README: all listed values are machine-learned estimates of what the stated method would give and should not be cited as calculations or measurements. Some random noise has been added.

This section concerns a defect pair of a Sc substitutional on Ge and a Sb substitutional on O in quartz-type GeO2, whose binding energy (positive if they attract) (between neutral defects) in ML-HSE06 is 2.6 eV.
The value we adopt for the ML-HSE06 pair binding energy (energy cost of separating the pair) for neutral pair from neutral constituents of a defect pair of a substitutional Te impurity at the O site and a substitutional Ag impurity at the Al site (Te_O–Ag_Al) in alpha-Al2O3 is 3.0 eV.
The ML-HSE06 prediction for the cumulative binding energy of the GeTe2V complex in Si (remark: all defects neutral) is 6.4 eV.
At the ML-HSE06 level, the Eb (neutral pair from neutral constituents, positive means attraction) for an oxygen atom occupying an arsenic lattice site complexed with a zinc interstitial defect in zincblende GaAs (F-43m) is 1.5 eV.
As for the (Scᵢ + Znᵢ) complex in cassiterite (tin(IV) oxide), the E_bind for neutral pair from neutral constituents (energy released on pairing) with ML-HSE06 comes out at -0.5 eV.
We consider the W(110)-on-C-terminated W$_{2}$C(110) interface carrying a sheet density of 1.1e15 Al atoms per cm² (remark: this method has passed no lab check, and failed one on pairs that react), for which the ML-r2SCAN+rVV10 work of separation (relaxed, with the impurity staying on whichever surface gives the lower energy) is about 3.0 J/m².
Q: What is the ML-HSE06 association energy (> 0 is attractive) for neutral pair from neutral constituents for the O–La complex (O_i–La_Ge) in zinc-blende Si0.5Ge0.5 (#216, ordered alloy structure)? A: 1.74 eV.
Next is a silicon vacancy defect complexed with a bismuth atom occupying a silicon lattice site (Vac$_{Si}$–Bi$_{Si}$) in zinc-blende SiC, where ML-HSE06 puts the complex binding energy for neutral pair from neutral constituents (isolated defects minus complex) at 2.3 eV.
Here the pairing energy for neutral pair from neutral constituents (positive if bound) for a C–Fe defect pair (C_Si–Fe_Si) in diamond cubic silicon (Fd3̄m, #227) is given by ML-HSE06 as 0.7 eV.
The value we adopt for the ML-r²SCAN bulk-to-interface transfer energy (dopant energy at the best interface site minus that in the semiconductor) of an interface between Rh$_{2}$Si and Si(110) containing one Cr atom in an interstitial position (remark: an idealized interface) is -1.3 eV.
Method: ML-HSE06; property: binding energy (positive if they attract) (between neutral defects); structure: the B(i)-Na(i) complex in wurtzite ZnO (P63mc); value: 0.7 eV.
The ML-r²SCAN number for the relaxed separation work (lower of the values for leaving the impurity on the film or on the substrate) of W(110) in contact with NaF(001) across an interface containing Cl at 0.25 monolayer coverage (remark: not checked against measurements) is 0.0 J/m².
If ML-HSE06 is used for a F–B defect pair (F_N–B_i) in wurtzite GaN (P63mc), the resulting association energy (positive = bound) for neutral pair from neutral constituents is about 0.63 eV.
We report the ML-r²SCAN relaxed interfacial work of separation for a layer of Rh(111) on a substrate of α-cristobalite-type SiO$_{2}$(101) with Mg at a dose of 7.3e14 cm^-2 sandwiched between them (remark: not checked against measurements) as about 0.9 J/m².
Using ML-r²SCAN, we find that the segregation energy (energy change on moving the dopant from inside the semiconductor to its most stable interface site) for the N_i defect at the Si(111) face beneath a layer of LaB$_{6}$ (remark: an idealized interface) is -1.83 eV.
